Machine-learning estimates, not calculations

- LaMg(110)/Cs2PtC2(10-10): ML-predicted r²SCAN+rVV10 (remark: this method failed a lab check: work of separation) work of separation 0.27 J m⁻²
- Mn2Au(110)/BaCu2O2(001): ML-predicted r²SCAN+rVV10 (remark: this method failed a lab check: work of separation) work of separation 1.24 J m⁻²
- TaRu(101)/ZrMo2(110): ML-predicted r²SCAN+rVV10 work of separation 4.88 J m⁻²
- Zr(10-10)/CoSn2(101): ML-predicted r²SCAN+rVV10 work of separation 2.92 J m⁻²
- Ag(100)/MgTe2(100): ML-predicted r²SCAN+rVV10 (remark: this method failed a lab check: work of separation) work of separation 0.82 J m⁻²
- Sn(101)/TmMg(100): ML-predicted r²SCAN+rVV10 work of separation 2.53 J m⁻²
- Ba3SiO5(001)/RbHoO2(10-14): ML-predicted r²SCAN+rVV10 work of separation 0.95 J m⁻²
- P6/mmm YSi2(11-20) on Pm-3m HoRh(100): ML-predicted r²SCAN+rVV10 work of separation 3.8 J m⁻²